# Neural-network predictions for real and hypothetical materials (not first-principles results)

We ran ML-r²SCAN+rVV10 on 37Ga2O3·45.2ZnO·17.8SnO2 glass (remark: a learned potential made the glass) and found that its ⟨CN_cation⟩ is 4.64.

When CuMnS3Sn (space group No. 8) is calculated with ML-r²SCAN and HSE06, the optical refractive index is 2.95.